Estimates, from a fitted model

# ML-estimated Hill shear modulus [GPa]; ML-estimated highest zone-centre phonon frequency [cm⁻¹]; ML-estimated Debye temperature θ_D [kelvin]
BaY2H2F6 = 34.6 970 358
Mn3Al2Ti3O12 = 80 800 628
Ge3.04Al0.88Ta0.064Mn0.016 = 37.9 310 321
VAg3 = 37.0 210 240
Cd0.3Mg2.7Sb1.4925Bi0.4975Te0.01 [P-3m1] = 15.0 250 196
V13Ce = 37.4 330 321
SrFe(SiO3)2 = 54 1100 508
MgTiNi2Rh2 = 73 330 368
Ta4TlC3 = 121 690 361
cubic AuSe0.147C0.833 [Fm-3m] = 23.3 1200 173
FeRe = 152 220 429
CrCoPt = 105 250 382
Fe0.8487Ga0.0943O = 53 590 474
AlNbPt = 80 320 330
K3B6Br0.98Cl0.02O10 = 33.8 1400 477
Ge2N2S = 51 810 442
Mn0.04Zn0.96S = 31.8 330 336
NiPd3 = 59 240 311
Mg3Ga1.75Tm0.25Si3O12 = 85 1000 686
Al1.8Pt2.2 = 74 370 319
Ca7Mn4Sn13 = 30.5 230 242
Zr3Si0.17Ge0.83C2 = 115 610 559
Ag2SiS5Cu2 = 22.3 530 262
ZnC2O2P2 = 12.9 1700 273
Al2Pd = 43.0 300 356
BaKF3 = 19.4 300 281
cesium tellurate (Cs2TeO4) = 10.4 820 172
TlH3 = 9.9 1900 159
Nb2GaPt = 82 250 312
As5Pd6Pr3 = 38.9 230 252
CCu2 = 59 740 396
Pt0.0885Ti0.7965Cr0.112O0.0018 = 55 320 367